Compound	Space group	Functional	Result
Bi5Ni2Ti2Y7	Cm, No. 8	ML-r2SCAN	mean linear thermal expansion at 300 K 11.5 ppm/K
Ba5Hf5KNbO18	Pmmm, No. 47	ML-r²SCAN, quasi-harmonic to first order	mean linear thermal expansion at 300 K by r2SCAN 8.1 10⁻⁶/K
SSc4Se2Y	R-3, No. 148	ML-r2SCAN	mean linear thermal expansion at 300 K 12.0 ppm/K
AlC3V2	P-3m1, No. 164	ML-r²SCAN, quasi-harmonic to first order	mean linear thermal expansion at 300 K by r2SCAN 7.9 10⁻⁶/K